Values estimated by a neural network for possibly hypothetical materials (not first-principles results)

When amorphous SiO2/HfO2 with an oxide layer of 50% C and 50% Ca is calculated with ML-r2SCAN (remark: a learned potential made the glass; this method failed a lab check; the HfO2 is largely crystalline), the threshold shift is -0.766 V.

We ran ML-r²SCAN+rVV10 with HSE06 band edges on the perovskite LaLuO3(001)/tetragonal LaCuOS(001) heterojunction and found that its valence offset (film less substrate) is -1.96 eV.

We ran ML-r²SCAN+rVV10 on the Ru(10-11)/1L-WSi2N4 contact and found that its unrelaxed work of separation is 0.61 J/m².

We ran ML-r2SCAN on amorphous Co73B18Si9 (remark: a learned potential made the glass) and found that its formation energy is -0.03 eV/atom.

We ran ML-r2SCAN on melt-quenched amorphous Co0.55Fe0.2B0.14Zr0.11 (remark: a learned potential made the glass; the modulus is about 15% above a fully relaxed glass's) and found that its Young's modulus is 154 GPa.

We ran ML-r²SCAN+rVV10 on RaB2PbS2O8 in R-3, no. 148 and found that its shear modulus is 24.8 GPa.

We ran ML-r2SCAN on glassy Te0.52W0.3As0.18 (remark: a learned potential made the glass) and found that its static dielectric constant is 18.9.

When KNa2Sr3I3Cl6 in P321 is calculated with ML-r2SCAN, the shear modulus is 7.7 GPa.

We ran ML-r2SCAN on Ca2Ag3Ru4 in Fmmm and found that its predicted band gap is 0.00 eV.

We ran ML-r2SCAN on Sc2CrTeO8 in P-1 and found that its predicted band gap is 0.76 eV.

We ran ML-r²SCAN+rVV10 on Sn2SiO4 in P-1 and found that its shear modulus is 23.8 GPa.

When the In0.375Al0.25Ga0.375As/Zn0.4375Cd0.5625S0.6875Te0.3125 heterojunction, strained to In0.375Al0.625As (001) is calculated with ML-HSE06+SOC (remark: this method failed a lab check), the electron barrier from the first layer into the second is -0.04 eV.